CrSi contact to Si(110), with interfacial Mo | ML-r2SCAN meta-GGA | energy per unit interface area: 1.13 J m-2
MnSi2 [C2/m], (10-1) surface | ML-r2SCAN+rVV10 | work function Φ: 4.68 eV
CuHf3Ge3 (001) surface [C2/m, #12] | ML-r2SCAN meta-GGA | surface energy σ: 1.50 J m-2
Sr3LaGe2N4F5 [Cm, #8], interstitial strontium diffusion, ion charge: 2, path: the easiest | ML-HSE06 on a learned potential's paths | diffusion energy barrier: 0.80 eV
interface between AgMg(110) and SrO-terminated SrTiO3(001) (cubic perovskite type) | ML-r2SCAN+rVV10 with HSE06 band edges | E_c − E_F at the interface: 0.40 eV
a-Si–Y–Al–O (16.2 at.% Si, 13.2 at.% Y, 7.4 at.% Al and 63.2 at.% O) | ML-HSE06 hybrid DFT (remark: a learned potential made the glass) | estimated energy gap including band tails: 5.69 eV
HfTl2Se3 [P2_1/m, #11], chlorine substitutional on selenium | ML-r2SCAN+rVV10 with HSE06 band edges (remark: further charges may be stable) | (+/0) CTL above the VBM: 0.96 eV
Nb2CrSe6 (20-1) surface [C2/m, #12] | ML-r2SCAN meta-GGA | surface energy σ: 0.09 J m-2